* orthorhombic S8 Sr1 Tl5 V1 W1 [P2_12_12, #18]: ML-r²SCAN+rVV10 magnetic moment 0.00 μB/atom